Estimated by a model fitted to DFT

α-Al2O3 (space group R-3c), Li in place of one Al atom next to substitutional Zr on the Al sublattice | ML-predicted HSE06 (remark: shallow levels aren't counted) | location of ε(-1/-2) above the valence band edge: 7.14 eV
3C-SiC, Hf occupying one Si site paired with Li at an interstitial site at nearest-neighbour distance | surrogate HSE06 | fixed-charge binding energy (q = +1): 0.29 eV